Task: estimate the ML-r2SCAN+rVV10 result for the Sb7Se(10-17) surface (R-3m).
Answer: WF 4.38 eV

Task: estimate the ML-r2SCAN+rVV10 result for cubic ScS (100) deposited on orthorhombic GdScO3 (100) (remark: this method failed a lab check).
Answer: interface separation energy 1.24 J m-2

Task: estimate the ML-r²SCAN result for crystalline Nb3Ca on an a-HfO2 substrate, interfacial oxygen 2 nm⁻² (remark: a learned potential made the glass).
Answer: work of separation W_sep without relaxation 3.32 J m-2

Q: What does ML-r²SCAN give for the ScCo2/SiGe (110) interface?
A: The specific interfacial energy is 0.20 J m-2.

Q: What does ML-r²SCAN give for the (10-10) surface of Zr2CdC (P63/mmc)?
A: The WF is 3.47 eV.

Task: estimate the ML-r²SCAN result for FeTl3Ga2 (P4/mmm).
Answer: formation energy 0.19 eV per atom

Q: What does ML-r²SCAN give for the Ta15Ru(110) surface (Pm-3m)?
A: The WF is 4.77 eV.

Task: estimate the ML-r²SCAN result for amorphous LaSiOxNy (La:Si = 57:43, O:N = 91:9) (remark: a learned potential made the glass).
Answer: estimated electronic band gap taking tail states into account 3.81 eV

Task: estimate the ML-r²SCAN result for a neutral N vacancy in Mg2InN (P63/mmc) (N-rich).
Answer: E_f 2.56 eV

Task: estimate the ML-r²SCAN result for Ti5Al2CuS3O3 (P3m1).
Answer: free-carrier plasma frequency 2.27 eV

Q: What does ML-r2SCAN with HSE06 band edges give for the TaMoN/CdSe (000-1) interface (remark: this method failed a lab check)?
A: The Schottky barrier height for electrons is 0.13 eV.

Task: estimate the ML-r2SCAN with HSE06's shift result for amorphous SrYOxNy (Sr:Y = 65:35, O:N = 95:5) (remark: a learned potential made the glass; this method failed a lab check).
Answer: estimated band gap energy by the Tauc method 3.38 eV